Pb(111) deposited on SrF$_2$(111) (fluorite type) by ML-r2SCAN+rVV10 with HSE06 band edges => φ$_{Bn}$ 3.40 eV
Cr(110) deposited on SiC(110) (zinc blende structure) by ML-r2SCAN+rVV10 with HSE06 band edges => φ$_{Bn}$ 0.51 eV
Y(0001) deposited on Nb$_2$O$_5$(100) (B-type pentoxide type) by ML-r2SCAN+rVV10 with HSE06 band edges => φ$_{Bn}$ 0.39 eV
Au(111) on CeO2(111) (fluorite structure) by ML-r2SCAN+rVV10 with HSE06 band edges => φ$_{Bn}$ 0.99 eV
Cr(110) on LaOCl(001) (matlockite structure) by ML-r2SCAN+rVV10 with HSE06 band edges => φ$_{Bn}$ 1.39 eV
Pb(111) deposited on YVO$_4$(110) (zircon type) by ML-r2SCAN+rVV10 with HSE06 band edges => φ$_{Bn}$ 0.26 eV
Ba(110) deposited on SrHfO$_3$(001) (orthorhombic perovskite type) by ML-r2SCAN+rVV10 with HSE06 band edges => φ$_{Bn}$ 0.85 eV
Al(001) deposited on YVO$_4$(110) (zircon type) by ML-r2SCAN+rVV10 with HSE06 band edges => φ$_{Bn}$ 0.27 eV
Zn(0001) on C(111) (diamond structure) by ML-r2SCAN+rVV10 with HSE06 band edges => φ$_{Bn}$ 3.74 eV
CuZn(110) deposited on NaF(110) (rock salt type) by ML-r2SCAN+rVV10 with HSE06 band edges => φ$_{Bn}$ 3.37 eV
Pt(001) deposited on Li$_3$PO$_4$(010) (lithiophosphate type) by ML-r2SCAN+rVV10 with HSE06 band edges => φ$_{Bn}$ 4.92 eV
NiAl(110) deposited on LiTaO$_3$(10$\bar{1}$0) (lithium niobate type) by ML-r2SCAN+rVV10 with HSE06 band edges => φ$_{Bn}$ 1.10 eV